two-layer AgTa<sub>2</sub>S<sub>4</sub> by ML-r2SCAN+rVV10 (remark: this method failed a lab check) -> work of separation 0.405 J m⁻²
bilayer YSe3 by ML-r2SCAN+rVV10 (remark: this method failed a lab check) -> work of separation 0.372 J m⁻²
two-layer Mn(OH)<sub>2</sub> by ML-r2SCAN+rVV10 (remark: this method failed a lab check) -> work of separation 0.568 J m⁻²
two-layer Lu<sub>2</sub>CCl<sub>2</sub> by ML-r2SCAN+rVV10 (remark: this method failed a lab check) -> work of separation 0.236 J m⁻²
two-layer MnPaTe by ML-r2SCAN+rVV10 (remark: this method failed a lab check) -> work of separation 0.397 J m⁻²
two-layer ZnPTe<sub>3</sub> by ML-r2SCAN+rVV10 (remark: this method failed a lab check) -> work of separation 0.284 J m⁻²
two-layer PdCl<sub>2</sub> by ML-r2SCAN+rVV10 (remark: this method failed a lab check) -> work of separation 0.258 J m⁻²
two-layer TiVSe<sub>4</sub> by ML-r2SCAN+rVV10 (remark: this method failed a lab check) -> work of separation 0.349 J m⁻²
bilayer Pt2BiTe2 by ML-r2SCAN+rVV10 (remark: this method failed a lab check) -> work of separation 0.576 J m⁻²
two-layer Nb<sub>3</sub>TeBr<sub>7</sub> by ML-r2SCAN+rVV10 (remark: this method failed a lab check) -> work of separation 0.247 J m⁻²
two-layer LiPH<sub>2</sub>O<sub>2</sub> by ML-r2SCAN+rVV10 (remark: this method failed a lab check) -> work of separation 0.153 J m⁻²
two-layer V<sub>2</sub>Se by ML-r2SCAN+rVV10 (remark: this method failed a lab check) -> work of separation 0.489 J m⁻²